* crystalline Zn on amorphous HfO2 with 7 O/nm² between them: ML-r²SCAN (remark: a learned potential made the glass) work of separation W<sub>sep</sub> without relaxation 3.27 J/m2
* largely disordered Pt3La on amorphous HfSiO4: ML-r²SCAN (remark: a learned potential made the glass) work of separation W<sub>sep</sub> without relaxation 1.99 J/m2
* amorphous Al<sub>2</sub>O<sub>3</sub> with a crystalline W<sub>3</sub>VN<sub>4</sub> overlayer, with 2 O/nm² at the interface: ML-r²SCAN (remark: a learned potential made the glass) work of separation W<sub>sep</sub> without relaxation 2.44 J/m2
* amorphous SiO<sub>2</sub> with a largely disordered Y<sub>3</sub>Mo overlayer: ML-r²SCAN (remark: a learned potential made the glass) work of separation W<sub>sep</sub> without relaxation 3.77 J/m2